Calculated results with some random noise added

- α-germanium, complex of F at an interstitial site and a substitutional Sn impurity: approximate HSE E$_{bind}$ for E$_{F}$ at the CBM (> 0 is attractive) 0.04 eV